| crystal | space group | functional | electron effective mass [m_e] |
|---|---|---|---|
| SbCl2F | P21/c | ML-r2SCAN | 1.42 |